## Na2Zr6O13 (space group C2/m)
ML-r2SCAN results
static relative permittivity: 19.6

## Cs2Li3GaO4 (cesium lithium gallium oxide) (space group Ibam)
ML-r2SCAN results
static relative permittivity: 10.8

## MgZn3Se3O14 (space group R-3c)
ML-r2SCAN results
static relative permittivity: 9.0

## LiCo2VO6 (space group Cmc21)
ML-r²SCAN+U and HSE06 results
static relative permittivity: 9.1

## MgAl3As3Se (space group Pmn21)
ML-HSEsol results
static relative permittivity: 9.3

## Ca8Te3MoO20 (space group Imm2)
ML-r²SCAN and HSE06 results
static relative permittivity: 13.3

## Zn2Al2S5 (zinc aluminum sulfide) (space group C2)
ML-HSEsol results
static relative permittivity: 7.5

## copper iron disulfide (space group Fmm2)
ML-r²SCAN+rVV10 results
static relative permittivity: 15.3